Predictions of a model fitted to DFT for known or invented materials (not calculations)

[ML-r2SCAN with HSE06 band edges] InAl2P3 (Cc), Ge on P's site, in the growth that favours it most (remark: further charges may be stable): defect formation energy ΔH_D,q (q = 0, E_F = E_V) = 1.4 eV